Rough figures, taken from calculations and perturbed at random

## 4H-SiC (P63mc), Mg on Si's site
approximate DFT-HSE06 results
(+/0) level's depth below the conduction band minimum: 2.77 eV

## wurtzite aluminum nitride (#186), nearest-neighbor Hf_Al–H_i pair
approximate DFT-HSE06 results
(2+/0) level's depth below the conduction band minimum: 2.74 eV

## Si2N2O (Cmc21), F on O's site next to N on O's site
approximate DFT-HSE06 results
remark: F_O–N_O(-2) has rearranged away from the named sites
(0/2−) level's depth below the conduction band minimum: 2.24 eV

## polar orthorhombic hafnium oxide (#29), nearest-neighbor C_O–Si_Hf pair
approximate DFT-HSE06 results
(4+/2+) level's depth below the conduction band minimum: 3.51 eV

## α-quartz SiO2 (P3221), Zr on Si's site next to a vacancy of Si
approximate DFT-HSE06 results
remark: Zr_Si–v_Si(-2) can rearrange into a lower defect; Zr_Si–v_Si(-2) may not be converged; Zr_Si–v_Si(-4) can rearrange into a lower defect; Zr_Si–v_Si(-4) has rearranged away from the named sites; Zr_Si–v_Si(-4) may not be converged; Zr_Si–v_Si can rearrange into a lower defect
(2−/4−) level's depth below the conduction band minimum: 1.78 eV

## monoclinic zirconia (#14), nearest-neighbor C_O–La_Zr pair
approximate DFT-HSE06 results
(3+/0) level's depth below the conduction band minimum: 2.08 eV

## alpha-Al2O3 (R-3c), N on O's site next to N on O's site
approximate DFT-HSE06 results
(+/0) level's depth below the conduction band minimum: 5.97 eV